Predictions of a model fitted to DFT for possibly hypothetical materials (not calculations)

YRu2IrC (space group P4/mmm); ML-r2SCAN; shear modulus μ 135 GPa
Cs2MgGeS4 (space group No. 29); ML-r²SCAN+rVV10; shear modulus μ 10.1 GPa
CuK2S2I (space group No. 156); ML-r2SCAN; shear modulus μ 9.9 GPa
C15H10BrFO (space group No. 2); ML-r²SCAN+rVV10; shear modulus μ 5.0 GPa